Machine-learning estimates for materials that may not exist:

ML-r2SCAN run on NiCu3Be4 (Im-3m), (110) surface finished: surface energy σ = 2.00 J/m2
ML-r2SCAN run on CaMgAg(20-21) surface (P-62m, No. 189) finished: surface energy σ = 0.75 J/m2